cubic W (space group #223), isolated Si impurity by ML-r2SCAN => solution energy relative to the elemental solute 0.19 eV
body-centered tetragonal In, isolated Sb impurity by ML-r2SCAN => solution energy relative to the elemental solute 0.38 eV